Neither calculated nor measured, every value below is a machine-learned model's estimate of what the named method would find. Some random noise has been added.

The surrogate r²SCAN data give the segregation energy per atom (most stable interface position minus a position inside the semiconductor) for tungsten at an interstitial site in the interfacial region of ZrNi3/Si (100) (remark: an idealized interface) as -2.20 eV.
For one lithium atom in an interstitial position in the interfacial region of NiB (relaxed from COD 9008947)/Si (110) (remark: an idealized interface), surrogate r²SCAN gives the segregation energy (best interface site versus semiconductor bulk, negative values favour pile-up) as -0.9 eV.
The short answer is that the surrogate HSE binding energy Eb (energy released on pairing) for neutral defects for the (Ba_Si + Co_Ge) complex in zinc-blende Si0.5Ge0.5 (F-43m, long-range-ordered alloy) is 1.27 eV.
For one tin atom in place of a host Si atom at an interface site in the Lu/Si (111) stack (remark: an idealized interface), the segregation energy (minimum dopant energy over interface sites minus its energy within the semiconductor) expected from surrogate r²SCAN is -0.76 eV.
